Estimates, from a fitted model

For each compound: ML-estimated cell parameter a [angstroms]; ML-estimated isotropic shear modulus [GPa]
Fd$\bar{3}$m Y$_{0.55}$Sc$_{1.45}$CuSe$_4$ is 11.42 26.4
Fm-3m Ba2PrPO6 is 8.13 62
Im-3m Nb2Mo3 is 3.498 91
Fm$\bar{3}$m Ni$_{0.2}$Ag$_{0.8}$ is 4.482 34.7
P6/mmm Fe$_3$NiYGe is 5.328 59
P6$_3$/mmc Lu$_{0.05}$Ho$_{0.95}$ is 3.977 26.8
P4/mbm Ti2TbB2 is 4.077 89
P6$_3$22 Ta$_4$CaS$_{11}$ is 7.56 25.2
I$\bar{4}$3d In$_{14}$Sr$_{12}$S$_{33}$ is 9.09 22.1
P2$_1$3 Ru$_{0.98}$Co$_{0.02}$Si is 4.873 104
P4$_2$/mnm TaScSiO$_6$ is 4.974 116
P321 K3Sb0.1Tb1.9Cl9 is 9.95 9.1
Fd$\bar{3}$m FeCaMnO$_4$ is 7.70 68
Fm$\bar{3}$m NdSr$_2$AsO$_6$ is 6.99 67
Fm$\bar{3}$m SnSrN$_2$ is 4.578 88
R$\bar{3}$ ReLiF$_6$ is 5.517 12.5